Actually the ML-estimated rigidity modulus of Ag2Al2O7P2 is 18.1 GPa.